ML-r2SCAN+rVV10 with HSE06 band edges gives the L12 VRh₃(111)/hexagonal WSe₂(0001) contact (remark: this method failed a lab check) an electron injection barrier of 0.56 eV. ML-r2SCAN predicts that a-Co₈₉Bi₂B₉ (remark: a learned potential made the glass) has a mass density of 8.82 g/cm³. ML-r2SCAN+rVV10 gives a (101̄)-oriented surface of KAuNpS₃ in C2 a specific surface energy of 0.49 J m-2. ML-r2SCAN+rVV10 gives amorphous In54Sn29Si17 oxide (remark: a learned potential made the glass) a mass density of 6.06 g/cm³.